crystal	space group	theory	reflectance (550 nm) [%]
tetragonal Mg$_{4}$CrSi	P4/mcc	ML-r2SCAN	60.5
tetragonal Ca$_{2}$Ag$_{9}$AsP$_{5}$	I4/mmm	ML-r2SCAN	37.6
tetragonal FeCaRu$_{2}$Co$_{2}$	P4mm	ML-r2SCAN	58.2
Nb3MoTe2	P4mm	ML-r2SCAN	51.0
tetragonal SrRhAuSi$_{2}$	I$\bar{4}$m2	ML-r2SCAN	40.8
LaNi2Ga	Pmma	ML-r2SCAN	54.9
rhombohedral ScZrSb$_{3}$	R32	ML-r2SCAN	50.5
CoRhCuGe	F-43m	ML-r2SCAN	55.6